Learned estimates of DFT results (not calculations).

With ML-GW (G0W0@r²SCAN), we obtain for rhombohedral Li3SrTcN3 (R-3, #148) an estimated E_gap of 1.69 eV.
With ML-DFT (r2SCAN), we obtain for an amorphous SiO2–HfO2 dielectric stack incorporating a layer of W–Mo–O with cation fractions of 75% W and 25% Mo (remark: a learned potential made the glass; this method failed a lab check; the HfO2 is largely crystalline) a threshold-voltage change (ΔVTH) of -0.211 V.
Calculations on tetragonal bismuth oxyfluoride (BiOF) (P42/m, #84) with ML-hybrid DFT (HSE06) yield an estimated E_gap of 4.37 eV.
Calculations on H_i diffusion in orthorhombic CsLi2(OH)3 (Cmmm, #65) (ion charge: 2, path: the easiest) with ML-r²SCAN on a learned potential's paths yield a migration barrier Em of 0.28 eV.
With ML-r²SCAN+rVV10 with HSE06 band edges, we obtain for Al(111)/rhombohedral trifluoride-structured AlF3(01−12) a Schottky barrier Φn of 1.67 eV.
With an ML model of a learned potential, we obtain for amorphous S-Sb-Se (28 at.% Sb and 24 at.% Se, balance S) a density (d) of 4.08 g/cm3.
Calculations on melt-quenched amorphous 53.3La$_{2}$O$_{3}$·33.3ZrO$_{2}$·13.3Al$_{2}$O$_{3}$ with ML-r²SCAN+rVV10 (remark: a learned potential made the glass) yield a formation energy E_f of -3.65 eV/atom.
With an ML model of the study of adsorption in HSE06+D4 (starting from r²SCAN's structures), we obtain for the (21-34) facet of rhombohedral AgGa(CO3)2 (R-3, #148) an O adsorption energy (HSE06+D4) of 3.51 eV.
Calculations on the (100) facet of orthorhombic Ni2Pt3Rh2 (Ibam, #72) with ML-DFT (r2SCAN) yield a surface formation energy of 2.11 J/m^2.
With ML-r²SCAN+rVV10, we obtain for Y4ZnTe3 (Cmmm) an unscreened plasma frequency of 2.38 eV.
Calculations on Br on the Se site in orthorhombic ordered BaSe0.8S0.2 (Immm, #71) with ML-r²SCAN+rVV10 with HSE06 band edges (remark: further charges may be stable) yield a (1+/0) thermodynamic transition level above the valence band edge of 2.81 eV.
With ML-r²SCAN+rVV10, we obtain for monoclinic Cs3Y3Tl6CCl18 (C2/m, #12) a formation energy from the elements of -1.90 eV/atom.
With ML-DFT (r2SCAN), we obtain for a neutral Ga vacancy in Lu5Cu6Ga5 (R-3m) (Ga-rich) an E_form of 2.17 eV.
Calculations on the (0001) facet of hexagonal ordered In0.5Al0.5S (P63mc, #186) with ML-r²SCAN+rVV10 yield a valence band maximum below the vacuum level of 5.64 eV.
With ML-DFT (r2SCAN), we obtain for cubic Co3MnSe4 (P-43m, #215) a hole effective mass of 2.54 m_0.
With ML-r²SCAN+rVV10 with HSE06 band edges, we obtain for W(110)/rock salt-structured LiF(001) a Schottky barrier Φn of 5.97 eV.
Calculations on Zr7V3Co2Rh2 (P3m1) with ML-DFT (r2SCAN) yield a formation energy from the elements of -0.28 eV/atom.
Calculations on beryllium in titanium at 400 K with ML-DFT (r2SCAN) yield a GB segregation free energy of -0.39 eV.
Calculations on monoclinic Cs2SrV2O7 (C2/c, #15) with ML-DFT (r2SCAN) yield an electron effective mass of 8.7 m_0.
With ML-DFT (r2SCAN), we obtain for amorphous aluminum silicon strontium oxide (Al0.53Si0.39Sr0.08O1.655) (remark: a learned potential made the glass) an estimated band gap including tail states of 4.39 eV.
With ML-DFT-PBEsol, we obtain for the (100) surface of SrCa3Sn12 (P4/mmm) a work function φ of 3.69 eV.
Calculations on Hf(0001) on B-ended TiB2(0001) (aluminium diboride structure) with ML-r²SCAN+rVV10 (remark: this method failed a lab check) yield a work of separation (WoS) of 6.39 J/m^2.
Calculations on the Cd0.625Mg0.375S0.4375Se0.5625/In0.8125Ga0.1875As0.25P0.75 heterojunction, (001) orientation, at the in-plane lattice constant of InP with ML-HSE06+SOC (remark: this method failed a lab check) yield a hole barrier from the first layer into the second layer of -1.01 eV.
With an ML model of a learned potential, we obtain for amorphous Ge-S-Se-Te (36 at.% S, 12 at.% Se and 11 at.% Te, balance Ge) a density (d) of 3.86 g/cm3.
With ML-RPBE, we obtain for the (131) facet of orthorhombic Sr10MgScZnGe7 (Cmmm, #65) a RPBE ΔE_ads(*C) of 2.82 eV.
Calculations on the AlSb/In0.25Al0.75As heterojunction, (001) orientation, at the in-plane lattice constant of InSb with ML-HSE06+SOC (remark: this method failed a lab check) yield a hole barrier from the first layer into the second layer of 0.09 eV.
Calculations on Pnma TlAgTe(100) on Pnma LaAsTe(001) with ML-r²SCAN+rVV10 (remark: this method failed a lab check) yield a work of interfacial separation of 0.78 J/m^2.
With ML-r²SCAN+rVV10, we obtain for amorphous Zr40Ta33La14Hf13 oxide (remark: a learned potential made the glass) a modulus of elasticity in tension of 114 GPa.
Calculations on an amorphous SiO2–HfO2 dielectric stack incorporating a layer of Ga–Ge–O with cation fractions of 75% Ga and 25% Ge with ML-DFT (r2SCAN) (remark: a learned potential made the glass; this method failed a lab check; the HfO2 is largely crystalline) yield a threshold-voltage change (ΔVTH) of 0.111 V.
With ML-DFT (r2SCAN), we obtain for cubic HfZn2 (Fd-3m, #227) an unscreened plasma frequency of 4.30 eV.
Calculations on monoclinic Cd2ZnSe2S (Cm, #8) with ML-hybrid DFT (HSE06) yield an estimated E_gap of 1.93 eV.
Calculations on amorphous niobium germanium zirconium oxide (Nb0.53Ge0.34Zr0.13O2.265) with ML-r²SCAN+rVV10 (remark: a learned potential made the glass) yield a modulus of elasticity in tension of 66 GPa.